# Approximate values from a learned model (not first-principles results)

We ran ML-r2SCAN+rVV10 on Cs3I12Mg2Pu2Rb (No. 2) and found that its hole eff. mass is 19.9 mₑ.
We ran ML-r2SCAN+rVV10 on Be2S5ScSm (No. 20) and found that its hole eff. mass is 0.70 mₑ.
When As4F12N7 (No. 5) is calculated with ML-r2SCAN+rVV10, the hole eff. mass is 11.9 mₑ.
When FK2NbO3 (No. 107) is calculated with ML-r²SCAN, the hole eff. mass is 1.59 mₑ.
When CsO3RbSn (No. 15) is calculated with ML-r²SCAN, the hole eff. mass is 4.8 mₑ.
When CuS7SnTb3 (No. 173) is calculated with ML-r²SCAN, the hole eff. mass is 1.28 mₑ.
We ran ML-HSE06 with spin-orbit coupling where it matters, averaged at 300 K on Cd3ClI2Sb (No. 6) and found that its average hole effective mass (HSE06) is 0.311 mₑ.
When CsCuUTe3 (Cmcm) is calculated with ML-r2SCAN+rVV10, the hole eff. mass is 2.70 mₑ.
We ran ML-r²SCAN on CdCuO8Pu2 (No. 65) and found that its hole eff. mass is 2.65 mₑ.
We ran ML-r2SCAN+rVV10 on La2Pd3Si66 (No. 2) and found that its hole eff. mass is 0.54 mₑ.
When Cl12K3NpRhSr (No. 176) is calculated with ML-r2SCAN+rVV10, the hole eff. mass is 14.8 mₑ.
We ran ML-r2SCAN+U+rVV10 on CaCl3Fe2 (No. 12) and found that its hole eff. mass is 6.3 mₑ.
We ran ML-r2SCAN+rVV10 on BaKPSe4 (No. 62) and found that its hole eff. mass is 0.96 mₑ.
When Ga2O11Si4 (No. 2) is calculated with ML-r2SCAN+rVV10, the hole eff. mass is 7.8 mₑ.
When Bi2GaScO6 (P21/c) is calculated with ML-r²SCAN, the hole eff. mass is 1.64 mₑ.
When Al2Cu2Mg15S12Te7 (No. 2) is calculated with ML-HSE06 with spin-orbit coupling where it matters, averaged at 300 K, over all directions, the average hole effective mass (HSE06) is 1.37 mₑ.
We ran ML-r²SCAN on Au7Ba2In3Sn5Te20 (No. 82) and found that its hole eff. mass is 0.73 mₑ.
We ran ML-r2SCAN+U+rVV10 on Na3HfTi5O9 (Pbcm) and found that its hole eff. mass is 2.21 mₑ.
We ran ML-r2SCAN+rVV10 on C13H12F3NO2 (No. 4) and found that its hole eff. mass is 12.0 mₑ.
We ran ML-r²SCAN on Ba3Mn3O5 (No. 2) and found that its hole eff. mass is 6.3 mₑ.
When O21Sc4Si6Y2 (No. 12) is calculated with ML-r²SCAN, the hole eff. mass is 5.2 mₑ.
When Si11H10O4 (P-1) is calculated with ML-r2SCAN+rVV10, the hole eff. mass is 1.82 mₑ.
When B2Ba3HO2P (No. 15) (carriers: holes) is calculated with ML-HSE06 with spin-orbit coupling where it matters, averaged at 300 K, over all directions, the average hole effective mass (HSE06) is 1.07 mₑ.
When CaCl10O2U2 (No. 2) is calculated with ML-r2SCAN+rVV10, the hole eff. mass is 8.8 mₑ.
We ran ML-r²SCAN on K2SnTeO6 (Fm-3m) and found that its hole eff. mass is 2.54 mₑ.
When Cs3HfLa3Te8 (No. 166) is calculated with ML-r2SCAN+rVV10, the hole eff. mass is 0.65 mₑ.
We ran ML-r2SCAN+rVV10 on La6SnP2S9 (Cm) and found that its hole eff. mass is 1.96 mₑ.
When CuLiSe (No. 63) is calculated with ML-r²SCAN, the hole eff. mass is 0.58 mₑ.
When C12H19BO3 (No. 2) is calculated with ML-r2SCAN+rVV10, the hole eff. mass is 9.5 mₑ.
We ran ML-HSE06 with spin-orbit coupling where it matters, averaged at 300 K, over all directions on LaSe3Y (No. 70) (carriers: holes) and found that its average hole effective mass (HSE06) is 0.74 mₑ.
When Ag5Ra2Se6Y (No. 164) is calculated with ML-r2SCAN+rVV10, the hole eff. mass is 0.72 mₑ.
We ran ML-r2SCAN+rVV10 on C5H4SrN2O5 (No. 2) and found that its hole eff. mass is 11.1 mₑ.